ML-r2SCAN gives Si3Pt4Ga in I4/mmm a predicted Eg of 0.00 eV.

ML-r2SCAN+rVV10 predicts that monoclinic RbK₂Ge₂Br₇ in Cm has a predicted Eg of 1.32 eV.

ML-r2SCAN predicts that trigonal NaAcPr₂Pb₂ in P-3m1 has a shear elastic modulus of 25.1 GPa.

ML-r2SCAN gives orthorhombic TmCuPd in Imm2 a shear elastic modulus of 28.5 GPa.